Calculated results with some random noise added

At the approximate HSE06 level, a vacancy on the Ga site in wurtzite GaN (space group P63mc) shows a transition level above valence band (+1/0) of 0.93 eV.
According to approximate HSE06, a nearest-neighbor pair of a H_i interstitial and molybdenum in place of one indium atom in bixbyite In2O3 (space group Ia-3) has a position of the +4/+3 level above the VBM of 1.2 eV.
According to approximate HSE06, the nearest-neighbour configuration of a single Mg atom replacing Al and a single Li atom replacing Al in wurtzite AlN has a transition level above valence band (+1/0) of 0.56 eV.
According to approximate HSE06, the B_Be-V_Be complex in wurtzite BeO has a transition level above valence band (-1/-3) of 7.75 eV.
According to approximate HSE06, the Al_Si-V_O pair in α-quartz SiO2 (space group P3221) has a +1/-1 ionization level above the VBM of 4.23 eV.
At the approximate HSE06 level, a complex of N in place of one P atom and substitutional P on the In sublattice in zinc-blende InP shows a transition level above valence band (+2/0) of 0.67 eV.
At the approximate HSE06 level, F on O's site next to a vacancy of Zr in monoclinic ZrO2 (remark: the host may rearrange around F_O–v_Zr(+1); the host may rearrange around F_O–v_Zr(0); F_O–v_Zr can rearrange into a lower defect) shows a +1/0 thermodynamic level (from VBM) of 1.53 eV.
At the approximate HSE06 level, an extra, interstitial oxygen atom in α-Al2O3 (remark: the host may rearrange around O_i(+2)) shows a +2/+1 level, VBM-referenced of 0.34 eV.
According to approximate HSE06, B substituting for Si paired with a missing O atom in hafnon, HfSiO4 (remark: B_Si–v_O(-4) has rearranged away from the named sites; some electrons of B_Si–v_O(-4) may be the host's own; B_Si–v_O(-4) may not be converged) has a ε(-1/-4) referenced to the valence band edge of 6.43 eV.
According to approximate HSE06, one Sr atom in place of a host Hf atom immediately neighbouring the Al_Hf substitutional defect in ferroelectric orthorhombic HfO2 (remark: the host may rearrange around Al_Hf–Sr_Hf(+3); the host may rearrange around Al_Hf–Sr_Hf(0)) has a +3/0 ionization level above the VBM of 0.43 eV.
At the approximate HSE06 level, the W-on-Hf substitution adjacent to Al substituting for Hf in HfZrO4 (space group Pc) (an ordered alloy) (remark: some electrons of Al_Hf–W_Hf(-4) may be the host's own; Al_Hf–W_Hf(-4) may not be converged) shows a ε(-2/-4) referenced to the valence band edge of 5.28 eV.
According to approximate HSE06, the 1NN complex of the Hf_Ga substitutional defect with a vacancy on the O sublattice in monoclinic Ga2O3 (remark: at or just beyond a band edge in HSE06) has a (+1/0) level measured from the valence band maximum of 4.45 eV.
At the approximate HSE06 level, a complex of B replacing a Si atom and a Mg_Si substitution in beta-Si3N4 (space group P63/m) (remark: the host may rearrange around B_Si–Mg_Si(+1)) shows a +1/0 level relative to the VBM of -0.19 eV.
According to approximate HSE06, the nearest-neighbour configuration of substitutional Si on the Ga site and O on the As sublattice in cubic GaAs (remark: O_As–Si_Ga(-2) has rearranged away from the named sites) has a 0/-2 level, VBM-referenced of 1.09 eV.
At the approximate HSE06 level, the Au_Si-Cr_i pair in diamond cubic Si shows a ε(+1/0) above the valence band maximum of 0.62 eV.
At the approximate HSE06 level, a carbon vacancy beside silicon substituting for carbon in 4H-SiC (remark: Si_C–v_C can rearrange into a lower defect) shows a transition level above valence band (0/-1) of 2.99 eV.
At the approximate HSE06 level, a vacant Zn site next to a vacancy on the Zn site in wurtzite ZnO (remark: the host may rearrange around v_Zn–v_Zn(0); the host may rearrange around v_Zn–v_Zn(-1)) shows a ε(0/-1) referenced to the valence band edge of 0.35 eV.
According to approximate HSE06, Al on Ti's site next to Ga on Ti's site in rutile TiO2 (space group P42/mnm) (remark: sensitive to the host's soft mode; the host may rearrange around Al_Ti–Ga_Ti(+1)) has a +1/0 ionization level above the VBM of 0.89 eV.
At the approximate HSE06 level, the first-neighbour pair formed by a vacancy left by a missing O atom and the La_Zr substitutional defect in zircon-type ZrSiO4 shows a -1/-2 level, VBM-referenced of 5.54 eV.
According to approximate HSE06, In substituting for Sn adjacent to Al occupying one Sn site in rutile SnO2 (remark: Al_Sn–In_Sn(+2) can rearrange into a lower defect; the host may rearrange around Al_Sn–In_Sn(+2); the host may rearrange around Al_Sn–In_Sn(+1)) has a ε(+2/+1) above the valence band maximum of -0.14 eV.
At the approximate HSE06 level, a vacant yttrium site in C-type Y2O3 shows a transition level above valence band (0/-3) of 1.83 eV.
At the approximate HSE06 level, Cl on Se's site next to a vacancy of W in 2H-WSe2 (remark: at or just beyond a band edge in HSE06) shows an energy of the +1/0 transition above the valence band top of -0.44 eV.
According to approximate HSE06, substitutional N on the O site as a nearest neighbour of N at a site normally held by O in periclase (MgO) has a transition level above valence band (+2/-1) of 2.45 eV.
According to approximate HSE06, a complex of Mg replacing a C atom and interstitial C in cubic diamond (C) (remark: Mg_C–C_i(+2) has rearranged away from the named sites; Mg_C–C_i(+1) has rearranged away from the named sites) has a +2/+1 level relative to the VBM of 2 eV.